Machine-learning estimates, not calculations

surrogate HSE06 predicts that a pair made of As at the O position and As at the O position in rock-salt MgO has a binding energy of the complex for neutral pair from neutral constituents (energy cost of separating the pair) of 1.86 eV. estimated HSE06 gives Mg on Al's site next to interstitial vanadium (V, which isn't a vacancy) in α-Al2O3 [R-3c] a binding energy of the complex for Fermi level at the valence band maximum (energy cost of separating the pair) of 0.72 eV. ML-HSE06 gives a pair made of Lu at the Ga position and a Cu interstitial defect in beta-Ga2O3 a binding energy of the complex for neutral pair from neutral constituents (energy cost of separating the pair) of 0.14 eV. ML-estimated HSE06 predicts that K on Mo's site next to P on S's site in 2H-MoS2 [P63/mmc] has a binding energy of the complex for K_Mo^{-} + P_S^{-} ⇌ (K_Mo–P_S)^{2-} (energy cost of separating the pair) of 0.29 eV. ML-predicted HSE06 gives Br on Si's site next to Pt on Si's site in diamond cubic Si [Fd-3m] a binding energy of the complex for Fermi level in the middle of the gap (energy cost of separating the pair) of 1.58 eV. surrogate HSE06 predicts that a pair made of Fe at the Y position and a Co interstitial defect in cubic Y2O3 [Ia-3] has a binding energy of the complex for Fe_Y^{+} + Co_i^{3+} ⇌ (Fe_Y–Co_i)^{4+} (energy cost of separating the pair) of -0.32 eV. ML-estimated HSE06 predicts that a pair made of N at the O position and an O self-interstitial in alpha-quartz SiO2 has a binding energy of the complex for N_O^{0} + O_i^{0} ⇌ (N_O–O_i)^{0} (energy cost of separating the pair) of 2.02 eV. estimated HSE06 gives a pair made of B at the Hf position and Y at the Hf position in m-HfO2 a binding energy of the complex for Fermi level at the host's own trapped hole's level (energy cost of separating the pair) of 1.15 eV. ML-HSE06 predicts that a pair made of Ge at a substitutional site and a Co interstitial defect in cubic diamond (C) has a binding energy of the complex for neutral pair from neutral constituents (energy cost of separating the pair) of 0.07 eV. ML-estimated HSE06 gives a pair made of a Cu interstitial defect and a Cu interstitial defect in rhombohedral LaAlO3 a binding energy of the complex for Fermi level in the middle of the gap (energy cost of separating the pair) of 0.28 eV. ML-estimated HSE06 predicts that a pair made of F at the Te position and Hf at the Cd position in zinc-blende CdTe [F-43m] has a binding energy of the complex for F_Te^{-} + Hf_Cd^{0} ⇌ (F_Te–Hf_Cd)^{-} (energy cost of separating the pair) of 1.09 eV. ML-estimated HSE06 predicts that a pair made of Hf at the Ga position and In at the Ga position in zinc-blende GaSb [F-43m] has a binding energy of the complex for Hf_Ga^{+} + In_Ga^{0} ⇌ (Hf_Ga–In_Ga)^{+} (energy cost of separating the pair) of 0.01 eV. surrogate HSE06 gives Al on Ga's site next to Si on N's site in wurtzite GaN [P63mc] a binding energy of the complex for Al_Ga^{0} + Si_N^{0} ⇌ (Al_Ga–Si_N)^{0} (energy cost of separating the pair) of -0.16 eV. estimated HSE06 gives a pair made of Co at the C position and vanadium at the C position in 4H-SiC a binding energy of the complex for Co_C^{+} + vanadium_C^{+} ⇌ (Co_C–vanadium_C)^{2+} (energy cost of separating the pair) of 0.39 eV. ML-predicted HSE06 gives a pair made of Mg at the Zr position and a Li interstitial defect in ordered Hf0.5Zr0.5O2 [Pc] (ordered mixed crystal) a binding energy of the complex for neutral pair from neutral constituents (energy cost of separating the pair) of 4.84 eV. ML-predicted HSE06 gives Al on Si's site next to Y on Si's site in β-Si3N4 [P63/m] a binding energy of the complex for Al_Si^{0} + Y_Si^{0} ⇌ (Al_Si–Y_Si)^{0} (energy cost of separating the pair) of 0.52 eV. ML-estimated HSE06 predicts that a pair made of Be at the W position and Re at the W position in tungstenite (WS2) [P63/mmc] has a binding energy of the complex for neutral pair from neutral constituents (energy cost of separating the pair) of 1.47 eV. ML-estimated HSE06 predicts that a pair made of Cd at the B position and a Cl interstitial defect in BN [F-43m] has a binding energy of the complex for Fermi level at the valence band maximum (energy cost of separating the pair) of 0.58 eV. ML-predicted HSE06 predicts that a pair made of Na at the Ce position and a H interstitial defect in ceria (CeO2) has a binding energy of the complex for neutral pair from neutral constituents (energy cost of separating the pair) of 3.27 eV. ML-predicted HSE06 predicts that N on Si's site next to a vacancy of Ge in zinc-blende SiGe [F-43m] (an ordered alloy) has a binding energy of the complex for neutral pair from neutral constituents (energy cost of separating the pair) of 1.68 eV. surrogate HSE06 predicts that Ga on Be's site next to interstitial Ni in wurtzite BeO [P63mc] has a binding energy of the complex for Ga_Be^{-} + Ni_i^{2-} ⇌ (Ga_Be–Ni_i)^{3-} (energy cost of separating the pair) of 0.96 eV. ML-HSE06 gives a pair made of Si at the Zn position and Zr at the Zn position in wurtzite ZnO a binding energy of the complex for Fermi level at the conduction band minimum (energy cost of separating the pair) of -0.87 eV. estimated HSE06 gives Si on Ca's site next to interstitial Ni in CaF2 [Fm-3m] a binding energy of the complex for Si_Ca^{2-} + Ni_i^{-} ⇌ (Si_Ca–Ni_i)^{3-} (energy cost of separating the pair) of 2 eV. ML-predicted HSE06 gives a pair made of Ga at the W position and Mn at the W position in 2H-WSe2 [P63/mmc] a binding energy of the complex for neutral pair from neutral constituents (energy cost of separating the pair) of 0.86 eV. ML-predicted HSE06 gives a pair made of Ge at the Zr position and a Li interstitial defect in monoclinic ZrO2 a binding energy of the complex for neutral pair from neutral constituents (energy cost of separating the pair) of 1.79 eV. surrogate HSE06 predicts that Nb on In's site next to interstitial Be in CuAu-I ordered InGaAs2 [P-4m2] (an ordered alloy) has a binding energy of the complex for Nb_In^{0} + Be_i^{2+} ⇌ (Nb_In–Be_i)^{2+} (energy cost of separating the pair) of 0.33 eV. ML-predicted HSE06 predicts that Cl on N's site next to Zn on Al's site in wurtzite AlN [P63mc] has a binding energy of the complex for Fermi level at the valence band maximum (energy cost of separating the pair) of 0.73 eV. surrogate HSE06 predicts that a pair made of Al at the In position and a Ni interstitial defect in bixbyite In2O3 [Ia-3] has a binding energy of the complex for Al_In^{0} + Ni_i^{+} ⇌ (Al_In–Ni_i)^{+} (energy cost of separating the pair) of 0.37 eV. ML-HSE06 predicts that a pair made of Mg at the Hf position and Sn at the Hf position in hafnon (HfSiO4) has a binding energy of the complex for neutral pair from neutral constituents (energy cost of separating the pair) of 0.12 eV. estimated HSE06 predicts that a pair made of Cl at a substitutional site and Te at a substitutional site in diamond-cubic Ge [Fd-3m] has a binding energy of the complex for neutral pair from neutral constituents (energy cost of separating the pair) of 1.99 eV. ML-predicted HSE06 predicts that a pair made of Al at the Zn position and Sc at the Zn position in indium gallium zinc oxide InGaZnO4 [P2/m] (ordered mixed crystal) has a binding energy of the complex for Fermi level at the valence band maximum (energy cost of separating the pair) of -0.26 eV.